Neither calculated nor measured, every value below is a machine-learned model's estimate of what the named method would find. Some random noise has been added.

For the Y(0001)/tetragonal zirconia-type ZrO2(001) boundary decorated with a sheet density of 7.7e14 Ti atoms per cm² (remark: not checked against measurements), we find the ML-r2SCAN relaxed work of separation (impurity left on the energetically preferred surface) to be about 2.3 J/m².
Evaluating the minimum segregation energy (interface minus semiconductor interior, at the most favourable site) for an interface between amorphous SiO1.22N0.52 and SiGe(001) containing the Te-on-Si substitution (remark: an idealized interface; a learned potential made the glass) with ML-r2SCAN gives about -1.9 eV.
Note that the ML-r2SCAN+rVV10 work of separation for an interface holding an amount of Cl equivalent to 1/2 ML between Mo(110) and rhombohedral perovskite-type LaAlO3(10-14) (remark: this method failed a lab check: a work of adhesion's change between two substrates) is about 0.3 J/m2.
Going by ML-r2SCAN, the interface segregation energy (lowest-energy interface site minus semiconductor bulk site) for one Co atom in an interstitial position at the Ge(110) face beneath a layer of Re (remark: an idealized interface) should be -2.5 eV.
Entry for silicon containing an extra N atom between lattice sites attached to a vacancy decorated with four As on adjacent substitutional sites: ML-HSE06 interstitial detachment energy (cost of moving the added interstitial far from the cluster, all species neutral) = 0.1 eV.
Using ML-HSE06, we find that the pair binding strength (energy by which the neutral pair lies below its separate neutral constituents) for the F interstitial immediately neighbouring P substituting for As in zinc-blende AlAs is 0.6 eV.
Result for the Ir/Si(001) interface with an interstitial Nb atom (remark: an idealized interface), ML-r2SCAN level, segregation energy (dopant energy at the best interface site minus that inside the semiconductor): -2.3 eV.
If ML-HSE06 is used for Na substituting for Ga and the Ca-on-Ga substitution on neighbouring sites in β-Ga2O3, the resulting neutral complex binding energy is about -0.05 eV.
In this work, the dopant segregation energy for Ga on Si(110) with Ni at an interstitial site at the interface (remark: an idealized interface) at the ML-r2SCAN level is -1.4 eV.
Q: What is the ML-r2SCAN segregation energy (negative when the best interface site is more stable than a site inside the semiconductor) for interstitial Sc at the plane of contact between FeGe and Ge(001) (remark: an idealized interface)? A: -2.4 eV.
The ML-HSE06 prediction for the association energy (energy released on pairing, with all species neutral) of a defect pair in monolayer MoTe2 with an added O atom on top of the layer next to Au at a site normally held by Te is about 1.2 eV.
According to ML-r2SCAN+rVV10, the work of separation (relaxed separated slabs minus the joined interface, per unit area, with the impurity on its preferred side) for VC(001) (rock salt structure) covered first with 7.4e14 Cl atoms per square centimetre and then with Au(001) (remark: this method has passed no lab check, and failed one on pairs that react) equals 1.11 J/m2.
The ML-HSE06 data give the binding energy (neutral pair relative to its separate neutral parts, positive if bound) for a single Na atom replacing Ti immediately neighbouring one W atom in place of a host Ti atom in anatase TiO2 as 2.62 eV.
System: Ni on the Ge sublattice paired with the O_Si substitutional defect at nearest-neighbour distance in SiGe, ordered as zinc blende (the real alloy is random) (remark: all defects neutral); functional: ML-HSE06; binding energy: 1.40 eV.
If ML-HSE06 is used for interstitial Fe next to Ru on the La sublattice in La2O3, the resulting neutral-pair binding energy is about 3.2 eV.
Method: ML-r2SCAN+rVV10; property: relaxed work of adhesion; structure: the Sr(111)/W2B(101) (CuAl2 structure) stack with B at 4.1 atoms per nm² between the layers (remark: this method has passed no lab check, and failed one on pairs that react); value: 2.4 J/m².
For a vacancy decorated with four Se on adjacent substitutional sites in germanium with an interstitial B atom attached (remark: all defects neutral), the interstitial trapping energy at the ML-HSE06 level of theory is 1.6 eV.
